ML estimates for possibly hypothetical materials (not simulated directly):

According to ML-HSE06 + SOC, the In0.25Al0.125Ga0.625As0.8125P0.1875/AlAs0.9375P0.0625 heterojunction, pseudomorphic on In0.82Al0.18As(001) (remark: this method failed a lab check) has a valence band offset E_v(In0.25Al0.125Ga0.625As0.8125P0.1875) − E_v(AlAs0.9375P0.0625) of 0.37 eV.
At the ML-DFT-r2SCAN level, the Au–Zr antisite pair in Zr6AuC4 (space group No. 137) (charge: 0) shows an E_f (close antisite pair) of 3.69 eV.